Surrogate-model predictions for possibly hypothetical materials

ML-DFT (r2SCAN) predicts that a Hf2Pd/ZnS (001) Schottky contact has a specific interface energy γi of -0.11 J/m².
ML-DFT (r2SCAN) gives a CoAl/Si (110) Schottky contact a specific interface energy γi of 0.87 J/m².
ML-DFT (r2SCAN) predicts that TiSb2 on c-BN(110) has a specific interface energy γi of 3.33 J/m².
ML-DFT (r2SCAN) predicts that an AuCu/SiGe (110) Schottky contact has a specific interface energy γi of 0.71 J/m².